Ir$_{3}$Si (001) [I4/mcm]/RbSmSe$_{2}$ (10$\bar{1}$4) [R$\bar{3}$m]
functional: ML-r2SCAN+rVV10 with HSE06 band edges
remark: this method failed a lab check; 4f levels left out
electron injection barrier: 0.85 eV

Nb$_{3}$S$_{4}$ (10$\bar{1}$0) [P6$_{3}$/m]/Si$_{3}$Al (112) [P$\bar{4}$m2] [diamond structure (110)]
functional: ML-r2SCAN+rVV10 with HSE06 band edges
remark: this method failed a lab check
electron injection barrier: 0.52 eV

ZrSiS (001) [P4/nmm]/SrTiO$_{3}$ (110) [Pm$\bar{3}$m]
functional: ML-r2SCAN+rVV10 with HSE06 band edges
remark: this method failed a lab check
electron injection barrier: 0.39 eV

Pm-3m VTc(110) on P3121 GeO2(10-11)
functional: ML-r2SCAN+rVV10 with HSE06 band edges
remark: this method failed a lab check
electron injection barrier: 0.49 eV